A fitted model's guesses:

According to ML-r²SCAN, BaGe2NbN5 (R3m) has an average linear thermal expansivity at T = 300 K of 6 ppm/K.
At the ML-r²SCAN level, HfZrV3InN3 (P4/mmm) shows an average linear thermal expansivity at T = 300 K of 7 ppm/K.